Estimated by a model fitted to DFT

According to estimated r2SCAN+rVV10, I4/mmm TiAl3(001) on Amm2 BaTiO3(100) (remark: this method failed a lab check: work of separation) has a work of separation of 2 J/m².
According to estimated r2SCAN+rVV10, rhombohedral InSe (0001)/RbAu (110) has a work of separation of 0.3 J/m².